# Output of a DFT surrogate for possibly hypothetical materials

[ML-DFT-r2SCAN] amorphous Cu60Zr40 oxide (remark: a learned potential made the glass): low-frequency dielectric constant = 19.0